Estimates for ideal, clean interfaces

* rutile-type IrO2(110)/cubic KMgF3(100) interface: ML-estimated r2SCAN+rVV10 (remark: this method failed a lab check: work of separation) work of separation per unit area 1.25 J/m^2
* pyrite-type PtAs2(100)/rhombohedral CuRhO2(01-12) interface: ML-estimated r2SCAN+rVV10 work of separation per unit area 1.92 J/m^2
* orthorhombic MoP2(111)/orthorhombic Y3Ge4(001) interface: ML-estimated r2SCAN+rVV10 work of separation per unit area 2.13 J/m^2
* P21/m In6S7(101) on P4/nmm NdOCl(001): ML-estimated r2SCAN+rVV10 work of separation per unit area 0.33 J/m^2
* tetragonal Ti5Si4(001)/tetragonal Y2Ge2O7(001) interface: ML-estimated r2SCAN+rVV10 (remark: this method failed a lab check: work of separation) work of separation per unit area 1.9 J/m^2
* Cmcm ZrSi(001) on Pmc21 AlGaN2(100) [wurtzite (11-20)]: ML-estimated r2SCAN+rVV10 (remark: this method failed a lab check: work of separation) work of separation per unit area 2.11 J/m^2
* α-Ta(110)/tetragonal AgYTe2(001) interface: ML-estimated r2SCAN+rVV10 (remark: this method failed a lab check: work of separation) work of separation per unit area 1.9 J/m^2
* orthorhombic Nb2C(201)/orthorhombic NiGe(001) interface: ML-estimated r2SCAN+rVV10 work of separation per unit area 3.41 J/m^2
* cubic CoSi(110)/cubic Cs2PbCl6(110) interface: ML-estimated r2SCAN+rVV10 (remark: this method failed a lab check: work of separation) work of separation per unit area 0.9 J/m^2
* trigonal TiS2(0001)/rhombohedral CaPtF6(01-12) interface: ML-estimated r2SCAN+rVV10 work of separation per unit area 0.21 J/m^2
* Fm-3m LaBi(100) on I4/m Ta4N5(001): ML-estimated r2SCAN+rVV10 work of separation per unit area 1.6 J/m^2
* C2/m Ni3Sn4(100) on Fm-3m DyH2(111): ML-estimated r2SCAN+rVV10 work of separation per unit area 2.12 J/m^2
* CsCl-type ErMg(110)/monoclinic ScTaO4(110) interface: ML-estimated r2SCAN+rVV10 (remark: this method failed a lab check: work of separation) work of separation per unit area 2 J/m^2
* monoclinic Co2Al9(001)/β-MoTe2(001) interface: ML-estimated r2SCAN+rVV10 work of separation per unit area 0.81 J/m^2
* Pnma Cr3C(001) on P42/mnm MnO2(101): ML-estimated r2SCAN+rVV10 (remark: this method failed a lab check: work of separation) work of separation per unit area 4.31 J/m^2
* B-type pentoxide-structured Ta2O5(111)–TiN(001) interface: ML-estimated r2SCAN+rVV10 (remark: this method failed a lab check: a work of adhesion's change between two substrates) interface separation energy 1.1 J/m^2
* Fm-3m Ni(111) on I4/mcm Hf2Ge(112): ML-estimated r2SCAN+rVV10 work of separation per unit area 3.89 J/m^2
* tetragonal TaAs(001)/hexagonal Hf(10-10) interface: ML-estimated r2SCAN+rVV10 work of separation per unit area 4.43 J/m^2
* cubic CdSe(110)/tetragonal MgF2(110) interface: ML-estimated r2SCAN+rVV10 work of separation per unit area 0.3 J/m^2
* hexagonal NbN(10-11)/orthorhombic CaTi2O4(021) interface: ML-estimated r2SCAN+rVV10 work of separation per unit area 3.66 J/m^2
* K2NiF4-type Ba2ZrS4(001)/orthorhombic Si2CN4(100) interface: ML-estimated r2SCAN+rVV10 work of separation per unit area 0.71 J/m^2
* tetragonal Zr5Te4(110)/rhombohedral TlBiS2(01-12) interface: ML-estimated r2SCAN+rVV10 (remark: this method failed a lab check: work of separation) work of separation per unit area 0.67 J/m^2
* P63/mmc V2GaC(10-10) on P42/ncm AuI(001): ML-estimated r2SCAN+rVV10 (remark: this method failed a lab check: work of separation) work of separation per unit area 0.54 J/m^2
* tetragonal V3B2(201)/TaN(10-10) (P-6m2) interface: ML-estimated r2SCAN+rVV10 work of separation per unit area 3.52 J/m^2